crystal & space group & system & functional & E$_{f}$ (close antisite pair) [eV] \\
\hline
Y$_{2}$TiN$_{2}$ & P2$_{1}$/m & one yttrium and one titanium atom with their lattice sites swapped, charge: 0 & ML-r2SCAN meta-GGA & 2.39 \\
C$_{13}$H$_{12}$O$_{2}$S$_{2}$ & P2$_{1}$ & one carbon and one sulfur atom with their lattice sites swapped, charge: 0 & ML-r2SCAN meta-GGA & 1.24 \\
alpha-Cu$_{7}$PSe$_{6}$ & - & one phosphorus and one selenium atom with their lattice sites swapped, charge: 0 & ML-r2SCAN meta-GGA & 1.09 \\
BaCuNi2N7 & Pnma & Cu and Ni on each other's sites, charge: 0 & ML-r2SCAN meta-GGA & 0.90 \\
Zr$_{8}$OCl$_{2}$ & C2/m & one chlorine and one oxygen atom with their lattice sites swapped, charge: 0 & ML-r2SCAN meta-GGA & 1.57 \\
α-molybdenum digermanide & - & one germanium and one molybdenum atom with their lattice sites swapped, charge: 0 & ML-r2SCAN meta-GGA & 4.10 \\
Hf$_{2}$Zr$_{2}$ZnInPd$_{2}$ & Pn$\bar{3}$ & one zinc and one palladium atom with their lattice sites swapped, charge: 0 & ML-r2SCAN meta-GGA & 0.25 \\
MnFe(PO$_{4}$)$_{2}$ & Pmn2$_{1}$ & one phosphorus and one manganese atom with their lattice sites swapped, charge: 0 & ML-r2SCAN meta-GGA & 2.70 \\
MgNi$_{2}$O$_{4}$ & I4$_{1}$/a & one magnesium and one nickel atom with their lattice sites swapped, charge: 0 & ML-r²SCAN+U & 0.53 \\
LaIrSb2 & P4/nmm & Ir and Sb on each other's sites, charge: 0 & ML-r²SCAN+rVV10 & 2.84 \\
Be$_{2}$GeTe$_{4}$ & I$\bar{4}$2m & one tellurium and one beryllium atom with their lattice sites swapped, charge: 0 & ML-r²SCAN+rVV10 & 4.11 \\
BaAlGaNi$_{15}$B$_{9}$ & P4/nmm & one aluminum and one gallium atom with their lattice sites swapped, charge: 0 & ML-r2SCAN meta-GGA & 0.10 \\
LaPd$_{2}$P$_{2}$ & P4/nmm & one palladium and one phosphorus atom with their lattice sites swapped, charge: 0 & ML-r2SCAN meta-GGA & 1.46 \\
La7MgMn4Fe3O24 & R3 & La and Mg on each other's sites, charge: 0 & ML-r²SCAN+U & 3.18 \\
NaAlSiSe$_{4}$ & I$\bar{4}$ & one sodium and one silicon atom with their lattice sites swapped, charge: 0 & ML-r2SCAN meta-GGA & 2.79 \\
HfV$_{2}$Mo & Immm & one molybdenum and one vanadium atom with their lattice sites swapped, charge: 0 & ML-r2SCAN meta-GGA & 0.06 \\
SrPd6Sn3Sb & P-6m2 & Sb and Sn on each other's sites, charge: 0 & ML-r2SCAN meta-GGA & 0.13 \\
InVO$_{3}$ & R$\bar{3}$ & one indium and one vanadium atom with their lattice sites swapped, charge: 0 & ML-r²SCAN+U & 0.76 \\
HfSiNi$_{9}$ & P3m1 & one nickel and one hafnium atom with their lattice sites swapped, charge: 0 & ML-r2SCAN meta-GGA & 1.02 \\
Nb2SiTe & Cmcm & Nb and Si on each other's sites, charge: 0 & ML-r2SCAN meta-GGA & 3.65 \\
BaSr$_{3}$Sn$_{4}$O$_{12}$ & P4/mmm & one barium and one strontium atom with their lattice sites swapped, charge: 0 & ML-r2SCAN meta-GGA & 0.14 \\
La$_{3}$SrSn$_{2}$ & Ibam & one lanthanum and one strontium atom with their lattice sites swapped, charge: 0 & ML-r2SCAN meta-GGA & -0.02 \\
TlCrTeO$_{6}$ & P$\bar{3}$1c & one chromium and one tellurium atom with their lattice sites swapped, charge: 0 & ML-r²SCAN+U & 1.95 \\
BeHf$_{6}$N$_{4}$ & R$\bar{3}$m & one beryllium and one nitrogen atom with their lattice sites swapped, charge: 0 & ML-r2SCAN meta-GGA & 2.07 \\